Estimated by a model fitted to DFT

ML-predicted HSE06 predicts that substitutional Na on the Hf sublattice paired with a Sr_Hf substitution in polar orthorhombic HfO2 (remark: shallow levels aren't counted) has a transition level above valence band (0/-1) of 1.03 eV.